Surrogate-model predictions for real and hypothetical materials.

Calculations on Sr2NiTaO6 (space group Fm-3m) with ML-r2SCAN+U yield an ε′(633 nm) of 1.6.
With ML-r2SCAN, we obtain for Mg₁₅Ga₂GePd₁₈ (space group Immm, No. 71) an ε′(633 nm) of -8.2.
With ML-r2SCAN, we obtain for PdIr₅Rh₂ (space group Amm2, No. 38) an ε′(633 nm) of -26.8.
With ML-r2SCAN, we obtain for Rh₅TiRu₂B₂ (space group I4mm, No. 107) an ε′(633 nm) of -5.8.
With ML-r2SCAN, we obtain for BaBe₃Co₂Si₄Pt₆ (space group P3m1, No. 156) an ε′(633 nm) of -0.1.
With ML-r2SCAN, we obtain for SnNi₇Ba₂ (space group P-4m2, No. 115) an ε′(633 nm) of -5.2.
With ML-r2SCAN, we obtain for Ir₃CaSr₂As₄ (space group P-4m2, No. 115) an ε′(633 nm) of -2.2.
With ML-r2SCAN, we obtain for MnPd12Cu3 (space group P4/mmm) an ε′(633 nm) of -11.7.